Approximate values: calculated results with some random noise added.

Note that the approximate HSE06 + SOC conduction band offset ΔE_c (positive if lower in Ge) for the germanium/AlAsP (P content 75%) interface, strained to Ge (110) (remark: this method failed a lab check: barrier for electrons) is about -0.30 eV.
The approximate HSE06 + SOC conduction band offset ΔE_c (positive if lower in Hg0.625Zn0.375Se0.0625Te0.9375) for the Hg0.625Zn0.375Se0.0625Te0.9375/CdSTe (Te content 62.5%) interface, strained to CdS0.375Te0.625 (110) is 0.2 eV.
[approximate HSE06 + SOC] The conduction band offset ΔE_c (positive if lower in In0.125Al0.875Sb) for the InAlSb (In content 12.5%)/indium arsenide interface, strained to InAs (001) is about -1.1 eV.
Within approximate dielectric-dependent hybrid + SOC, the conduction band offset ΔE_c (positive if lower in KNbO3) for the potassium niobate/Sr0.5Pb0.5TiO3 interface, strained to SrTiO3 (001) (remark: this method failed a lab check: barrier for electrons) comes to about 1.06 eV.
The approximate HSE06 + SOC prediction for the conduction band offset ΔE_c (positive if lower in Al0.25Ga0.75N) of the AlGaN (Al content 25%)/InAlN (In content 6.25%) interface, strained to AlN (0001) is 0.38 eV.
Approximate HSE06 + SOC | the In0.3125Al0.6875As0.875Sb0.125/In0.5Ga0.5P0.75Sb0.25 interface, strained to InP (001) | conduction band offset ΔE_c (positive if lower in In0.3125Al0.6875As0.875Sb0.125) | -0.24 eV
